B8Hg33Mo3S24Te4 (Fmmm, no. 69) by ML-r2SCAN+rVV10 -> shear modulus 9.5 GPa
Sc3Tl4 (Cccm) by ML-r²SCAN -> shear modulus 28.3 GPa
O4SbY (P21/c, no. 14) by ML-r²SCAN -> shear modulus 75 GPa
FNi4Zn2 (C2/m, no. 12) by ML-r²SCAN -> shear modulus 48.4 GPa
AgCrLa6 (I4/mmm, no. 139) by ML-r²SCAN -> shear modulus 17.6 GPa
Ta4W3Mn (P4/mmm) by ML-r²SCAN -> shear modulus 92 GPa
BaPt2Ge (Pmmn) by ML-r²SCAN -> shear modulus 22.8 GPa
CuS3TlZr (Cmcm, no. 63) by ML-r²SCAN -> shear modulus 26.3 GPa
LiPd5Si (P4/mmm, no. 123) by ML-r²SCAN -> shear modulus 50 GPa
TlSe (thallium monoselenide) (C2/m, no. 12) by ML-r2SCAN+rVV10 -> shear modulus 10.3 GPa
Mo2Te (P4/nmm, no. 129) by ML-r²SCAN -> shear modulus 30.9 GPa
GeIn2P4Zn (I-42m, no. 121) by ML-r²SCAN -> shear modulus 42.1 GPa